# ML estimates (not calculations)

compound & space group & theory & predicted bandgap energy [eV] \\
\hline
Yb$_{2}$Sn & P6$_{3}$/mmc & ML-DFT-r2SCAN & 0.00 \\